ML estimates for real and hypothetical materials (not simulated directly).

When crystalline NbN on an a-HfO2 substrate is calculated with ML-r²SCAN (remark: a learned potential made the glass), the work of separation W_sep without relaxation is 2.16 J/m^2.